Approximate values from a learned model for real and hypothetical materials.

| Crystal | Space group | System | Method | Remark | Energy of defect formation with the Fermi level at the gap centre [eV] |
|---|---|---|---|---|---|
| Sr₂In₂O₅ | C2/m, No. 12 | Pr atom occupying a Sr lattice site (Pr_Sr), in the growth that favours it most | ML-r2SCAN with HSE06 band edges | further charges may be stable | -0.87 |